Surrogate-model predictions

ML-predicted r2SCAN+rVV10 gives Pnma Sr2Si(001) with an Im-3m Mo(110) overlayer (remark: this method failed a lab check: work of separation) a work of separation of 2.1 J m-2.
ML-predicted r2SCAN+rVV10 gives Ima2 Ba2In2O5(100) with a P6_3/mmc MoTe2(0001) overlayer a work of separation of 0.4 J m-2.
ML-predicted r2SCAN+rVV10 predicts that Cmcm YGe3(001) with a Fm-3m Au(110) overlayer has a work of separation of 2.2 J m-2.
ML-predicted r2SCAN+rVV10 predicts that P4_12_12 TeO2(110) with a Fm-3m CsF(110) overlayer has a work of separation of 0.5 J m-2.